formula, symmetry, method, predicted bandgap energy [eV]
Fr3CsSnO4, "P-43n, cubic", ML-HSE06, 3.56
CoGa5(AlO3)6, P-1, ML-HSE06, 4.72
PdV4S8, "I-4m2, tetragonal", ML-HSE06, 0.00
K2PuCl6, "P-1, triclinic", ML-GW (G₀W₀@HSE06), 4.20
CuSn2As3, "Cc, monoclinic", ML-HSE06, 0.08
Ca8YSc3Ga4S20, "P-1, triclinic", ML-HSE06, 3.05
CaLu9Sn2O15, "P-1, triclinic", ML-DD-r2SCANH with spin-orbit coupling, 1.35
ScTa7Bi2O22, Cc, ML-HSE06, 4.60
SrNb2O6, "C2221, orthorhombic", ML-GW (G₀W₀@r2SCAN), 4.82
Lu6Sc4Se15, "C2/m, monoclinic", ML-DD-r2SCANH with spin-orbit coupling, 2.08
La4Zr3O12, R-3, ML-G0W0 with spin-orbit coupling, 6.16
ordered SiSe0.5S0.5, "P21/m, monoclinic", ML-HSE06 with spin-orbit coupling, 0.39
Pu2Te3, "P21/m, monoclinic", ML-HSE06, 0.42
La3AsN2, "P-3m1, trigonal", ML-HSE06, 0.18
Sr2BiO4, Pbam, ML-HSE06, 0.00
Rb2NbSe2S, C2/m, ML-G0W0 with spin-orbit coupling, 2.45
Ge9H8N3O5SeV, P21/m, ML-HSE06, 2.20
TlCrSi3O8, "P-31m, trigonal", ML-HSE06, 4.80
CeScO3, "Imma, orthorhombic", ML-DD-r2SCANH, 3.69
TlBSe3, "Cc, monoclinic", an ML model of an optimally tuned hybrid with spin-orbit coupling, 1.98
Rb8NpSn3Sb4Te16, "P42/n, tetragonal", ML-HSE06, 0.85
LaHI2, P63/mmc, ML-HSE06+D3, 3.93
HgGa2Te4, "I-4, tetragonal", ML-GW (G₀W₀@r2SCAN), 1.66
Ti2SiC MAX phase, -, ML-HSE06, 0.00
MnRb2AlS6, P4/nnc, ML-HSE06, 0.52
Na3TaSe4, I-43m, ML-DD-r2SCANH with spin-orbit coupling, 2.83
Sr4GeTeI2, P2/m, ML-HSE06, 0.69
Cu4PdAs2, "R-3m, rhombohedral", ML-HSE06, 0.00
LaB3Se6, R-3c, ML-HSE06, 2.87
Mg4CrGa2N5, P63/mmc, ML-HSE06, 0.56
NaCd11In2, "Amm2, orthorhombic", ML-HSE06, 0.00
LiAuCl2, R-3m, ML-HSEsol, 3.76